Estimated by a model fitted to DFT

* AgCd₂GaS₄(100) [Pmn2₁]/MoS₂(0001) [P6₃/mmc] interface: ML-r²SCAN+rVV10 work of separation W_sep 0.3 J m⁻²
* I4/m Ba2CaWO6(112) on Pm-3m Ca3PN(110): ML-r²SCAN+rVV10 work of separation W_sep 1 J m⁻²
* Nb₃Si(100) [P4₂/n]/PdCoO₂(011̄5) [R3̄m] interface: ML-r²SCAN+rVV10 work of separation W_sep 4.2 J m⁻²
* P4/mmm NbRu(101) on I4/mmm Hf3Te2(001): ML-r²SCAN+rVV10 work of separation W_sep 1.5 J m⁻²